Surrogate-model predictions

germanium (Ge), Ni–Be complex (Ni_i–Be_Ge)
functional: ML-HSE06 hybrid DFT
pairing energy (positive means attraction) for (Be_Ge–Ni_i)^1- formed from Be_Ge^2- + Ni_i^0 + h⁺: 0.75 eV

silicon (Si), Ag hopping between interstitial positions, charge state +2
functional: surrogate HSE06 hybrid DFT
migration barrier: 0.71 eV

hafnia (HfO2) [Pca2_1], vacancy-assisted diffusion of substitutional As on O sites, polar orthorhombic, charge state -1
functional: ML-HSE06 hybrid DFT
migration barrier: 3.2 eV

3C-silicon carbide [F-43m], O–Cl complex (O_C–Cl_C)
functional: surrogate HSE06 hybrid DFT
remark: shallow levels aren't counted
(5+/3+) thermodynamic transition level above the valence band edge: 0.39 eV

monoclinic zirconium dioxide, In–Ca complex (In_Zr–Ca_Zr)
functional: ML-predicted HSE06 hybrid DFT
remark: shallow levels aren't counted
(1−/3−) thermodynamic transition level above the valence band edge: 1.67 eV

alpha-quartz silica, Na–Zn complex (Na_i–Zn_Si)
functional: ML-predicted HSE06 hybrid DFT
pairing energy (positive means attraction) for n-type limit, E_F = E_c: 0.63 eV

β-Ga2O3 [C2/m], P on O's site next to a vacancy of O
functional: estimated HSE06 hybrid DFT
pairing energy (positive means attraction) for (P_O–V_O)^1- formed from P_O^1- + V_O^0: 0.41 eV

ZrSiO4 [I41/amd], Sn on Zr's site next to Sr on Si's site
functional: ML-estimated HSE06 hybrid DFT
remark: shallow levels aren't counted
(2+/1+) thermodynamic transition level above the valence band edge: 0.49 eV

carbon (C) [Fd-3m], vacancy-assisted diffusion of substitutional Ti on C sites, diamond-cubic, charge state -2
functional: ML-predicted r2SCAN meta-GGA
migration barrier: 8.04 eV

ordered Hf0.5Zr0.5O2 [Pc], Na–La complex (Na_Hf–La_Zr), an ordered alloy
functional: ML-predicted HSE06 hybrid DFT
remark: shallow levels aren't counted
(2−/4−) thermodynamic transition level above the valence band edge: 1.84 eV

sapphire (aluminum oxide), Cu–Cl complex (Cu_i–Cl_i)
functional: surrogate HSE06 hybrid DFT
remark: shallow levels aren't counted
(4+/3+) thermodynamic transition level below the conduction band edge: 7.73 eV

aluminum nitride (AlN), Li–C complex (Li_i–C_N)
functional: ML-estimated HSE06 hybrid DFT
pairing energy (positive means attraction) for (C_N–Li_i)^0 formed from C_N^1- + Li_i^1+: 0.98 eV

rutile tin dioxide, Cd–Ca complex (Cd_Sn–Ca_Sn)
functional: surrogate HSE06 hybrid DFT
remark: shallow levels aren't counted
(1−/2−) thermodynamic transition level above the valence band edge: 1.47 eV

gallium nitride (GaN), Mn–Li complex (Mn_i–Li_i)
functional: estimated HSE06 hybrid DFT
pairing energy (positive means attraction) for (Li_i–Mn_i)^4+ formed from Li_i^1+ + Mn_i^3+: -1.13 eV

indium(III) oxide (In2O3) [Ia-3], N hopping between interstitial positions, bixbyite, charge state -1
functional: estimated r2SCAN meta-GGA
migration barrier: 1.82 eV